Estimated by a model fitted to DFT

crystal  case  functional  result
4H-SiC  Cl in place of one C atom paired with Sc substituting for Si  surrogate HSE06  binding energy (positive if they attract) (between neutral defects) 3.44 eV
monoclinic HfO2  Li at a Hf site paired with a Ti atom occupying a Hf site  ML-HSE06  binding energy of the complex formed via Li_Hf(-3) + Ti_Hf(0) → Li_Hf–Ti_Hf(-3) 0.41 eV